Q: What does ML-r²SCAN+rVV10 give for amorphous Zr56Zn33Cu11 oxide (remark: a learned potential made the glass)?
A: The formation energy is -2.9 eV/atom.

Task: estimate the ML-DFT (r2SCAN) result for MgCdZn2Se4 (I-42m).
Answer: mean electron mass 0.15 m_e

Q: What does ML-r²SCAN+rVV10 give for Sr2Ca2Pb2Se3S3 (Pmn21)?
A: The mean electron mass is 0.3 m_e.

Q: What does ML-r²SCAN with HSE06 band edges give for a Co(i) center in AlCoF6 (R-3) (growth conditions giving the lowest defect formation energy) (remark: further charges may be stable)?
A: The formation energy with Fermi level in mid gap is 0.7 eV.